At the ML-HSE06 level, Na2P3 in Fddd, no. 70 shows a high-frequency relative permittivity of 5.74.
According to ML-r²SCAN, Rb2NaTa3O9 in Pnnm, no. 58 has a high-frequency dielectric constant ε∞ (r2SCAN) of 4.46.
At the ML-r²SCAN level, BaB4O7 in Amm2, no. 38 shows a high-frequency relative permittivity of 3.09.
According to ML-r²SCAN, La4In6Ni5O20 in R3, no. 146 has a high-frequency relative permittivity of 4.97.
At the ML-HSE06 level, CeThNi2O6 in R3, no. 146 shows a high-frequency relative permittivity of 5.01.
According to ML-HSE06, BaLiSeF in P4/nmm has a high-frequency relative permittivity of 3.83.
According to ML-HSE06, Na3Fe(PO4)2 in P1, no. 1 has a high-frequency relative permittivity of 2.66.
According to ML-HSE06, NaSrB5O9 in P21/c has a high-frequency relative permittivity of 2.46.
At the ML-r2SCAN and r2SCAN+rVV10 level, Sr2ScCuTe4S3 in P2_1, no. 4 shows a high-frequency relative permittivity of 10.8.
According to ML-HSE06, Mg3BeSe4 in I-42m, no. 121 has a high-frequency relative permittivity of 4.57.
At the ML-r2SCAN and r2SCAN+rVV10 level, CsIn4As3Se2 in P42/mmc shows a high-frequency relative permittivity of 8.4.
At the ML-r2SCANh level, Sm3TlIn2O9 in P2_12_12_1, no. 19 shows a high-frequency relative permittivity of 4.34.